Estimates from a network trained on simulations for materials that may not exist

[ML-r²SCAN+rVV10] rhombohedral Ag3 As2 Cs1 K2 (space group R-3m, rhombohedral): me* = 0.30 m_0
[ML-r2SCAN meta-GGA] orthorhombic Cs2 F4 Mo1 O2 (space group Cmc2_1, orthorhombic): me* = 17.1 m_0
[ML-r2SCAN meta-GGA] Gd2TeO6 (space group P321): me* = 0.65 m_0
[ML-r2SCAN meta-GGA] Na2Sn3O7 (space group Pnma): me* = 0.31 m_0
[ML-r2SCAN meta-GGA] orthorhombic Li4 Nb1 O5 Rb1 (space group Pmmm, orthorhombic): me* = 2.64 m_0
[ML-r²SCAN+rVV10] C10H14Cu2I2N4Se2 (space group P21/c): me* = 4.9 m_0
[ML-r2SCAN meta-GGA] RbK2CrH6 (space group Fm-3m): me* = 0.95 m_0
[ML-r2SCAN meta-GGA] rhombohedral Cs6 Ge1 O38 Ti3 W9 (space group R3, rhombohedral): me* = 6.7 m_0